| crystal | theory | unrelaxed work of separation [J/m²] |
|---|---|---|
| single-layer PtS2 on a Bi(01-12) electrode | ML-r2SCAN+rVV10 | 0.38 |
| single-layer GaTe on a RuAl(110) electrode | ML-r2SCAN+rVV10 | 1.36 |
| single-layer PtSe2 on a Td-MoTe2 electrode | ML-r2SCAN+rVV10 | 0.28 |
| single-layer GeS on a ZrSiS electrode | ML-r2SCAN+rVV10 | 0.32 |
| single-layer BiOBr on an In(101) electrode | ML-r2SCAN+rVV10 | 0.31 |
| single-layer MoS2 on a NiSi2(111) electrode | ML-r2SCAN+rVV10 | 0.37 |
| single-layer SnS on a TaC(100) electrode | ML-r2SCAN+rVV10 | 0.83 |
| single-layer SnO on a Mo(111) electrode | ML-r2SCAN+rVV10 | 1.83 |
| monolayer MoSi2N4 on Mo(100) | ML-r2SCAN+rVV10 | 1.06 |
| single-layer Sb2Te3 on a Cu3Au(111) electrode | ML-r2SCAN+rVV10 | 1.01 |
| single-layer HfS2 on an Ag(111) electrode | ML-r2SCAN+rVV10 | 0.74 |
| single-layer PtS2 on a V(110) electrode | ML-r2SCAN+rVV10 | 5.02 |